Q: What does ML-r2SCAN+rVV10 give for Ag2SrBr4 [#12]?
A: The electron effective mass is 0.36 m_e.

Task: estimate the ML-r2SCAN result for AgTi3S6 [#163].
Answer: Drude plasma frequency 2.21 eV

Q: What does ML-RPBE give for a (1 1 -1)-oriented surface of NiCr5S8 [#10]?
A: The energy of hydrogen adsorption with the revised Perdew–Burke–Ernzerhof (RPBE) functional is 0.18 eV.

Task: estimate the ML-r2SCAN result for TaIr3Pd2 [P-4m2].
Answer: Drude plasma frequency 5.01 eV

Task: estimate the ML-r2SCAN+rVV10 result for amorphous Ga6Se94 (remark: a learned potential made the glass).
Answer: mass density ρ_m 4.25 g/cm^3

Task: estimate the ML-r2SCAN result for a (11-20)-oriented surface of Ho2NiAs2 [#194].
Answer: work function φ 3.46 eV

Q: What does ML-r2SCAN+rVV10 give for Na2Cs2SiTe4 [#72]?
A: The K_0 is 15.7 GPa.

Q: What does ML-r2SCAN+rVV10 give for a (1 0 0)-oriented surface of BaLu4Se7 [#73] (from the bulk band edges)?
A: The ionisation energy is 5.01 eV.

Q: What does ML-r2SCAN give for Pt2Ge on InAlP2(001)?
A: The interfacial energy is 0.25 J m⁻².

Q: What does ML-r2SCAN+rVV10 give for a Cu(111) (Fm-3m)/MoO3(100) (Pnma) stack (remark: this method failed a lab check)?
A: The interfacial work of separation is 0.99 J m⁻².

Task: estimate the ML-r2SCAN result for the (311) surface of RaLaAlHfO6 [F-43m].
Answer: surface energy per unit area 1.36 J m⁻²

Q: What does an ML model of a learned potential give for amorphous As23Ge20Sc18Te26Se13?
A: The ρ_mass is 4.77 g/cm^3.

Task: estimate the ML-r2SCAN on a learned potential's paths result for Sn migration by the vacancy mechanism in Sr3SnS4 [Pm-3m] (charge: 1, path: the easiest).
Answer: diffusion energy barrier 1.72 eV

Q: What does ML-HSE06 give for Sc4MnCu2PdO10 [#166]?
A: The ε(0) is 15.7.

Task: estimate the ML-HSE06 result for K4Na6Li3GaSi2O12 [P1].
Answer: estimated energy band gap 4.85 eV

Q: What does ML-r2SCAN give for the (0001) surface of AgCu2Sc3S6 [P31m]?
A: The surface energy per unit area is 0.48 J m⁻².